At the ML-HSE06 level, the (001) face of Na2Os2C3O3F9 (P-1) (from the bulk band edges) shows an ionization potential (IP) of 6.50 eV. According to ML-r2SCAN+rVV10, In2GaAlSiTe4 (P1) has a bulk modulus of 35.2 GPa.